InPd6Ti [P4/mmm, No. 123] / ML-DFT-r2SCAN / elastic tensor component C66: 94.5 GPa
GaTlCs6Sb4 [Cm, No. 8] / ML-DFT-r2SCAN / elastic tensor component C66: 6.1 GPa